Formula  Symmetry  Case  Functional  Remark  Result
MgTiO3 (0001) (ilmenite type) with an Os (0001) overlayer  -  -  ML-r²SCAN+rVV10 with HSE06 band edges  -  electron injection barrier 2.14 eV
amorphous Hf0.66Ti0.34O2  -  -  ML-r²SCAN+rVV10  a learned potential made the glass  energy of formation from the elements -3.60 eV per atom
amorphous Si0.67Nb0.33OxNy (N/(N+O) = 0.48)  -  -  ML-r2SCAN meta-GGA  a learned potential made the glass  DC dielectric constant 11.4
Ca6Mg10Ga8Pd9  Pmmn, #59  -  ML-r2SCAN meta-GGA  -  E_form -0.61 eV per atom
Hf3Fe5O2  P4/mbm, #127  -  ML-r2SCAN meta-GGA  -  plasma energy 2.73 eV
SrHg2O2F2  P21/c  Mg on Sr's site  ML-HSE06 hybrid DFT  further charges may be stable  (0/+) level relative to the valence band maximum 0.36 eV
In0.125Al0.875As0.5P0.5/AlAs0.6875P0.3125 on InAs(110)  -  -  ML-HSE06 with spin–orbit coupling  this method failed a lab check  CBO (AlAs0.6875P0.3125 − In0.125Al0.875As0.5P0.5) 0.03 eV
junction between BiYO3 and AgNbO3, strained to CaSnO3 (001)  -  -  an ML model of a dielectric-dependent hybrid with spin–orbit coupling  this method failed a lab check  CBO (AgNbO3 − BiYO3) -1.74 eV